Approximate values from a learned model for known or invented materials (not first-principles results):

Calculations on trigonal SnBa2S3 (#164) with ML-r2SCAN yield a bulk over shear modulus of 1.95.